Within ML-r2SCAN+rVV10, NaCl-type PaN(100)/rhombohedral In5Cl9(10-11) (remark: this method failed a lab check) is found to have an ideal work of separation (W_sep) of 1.2 J m⁻².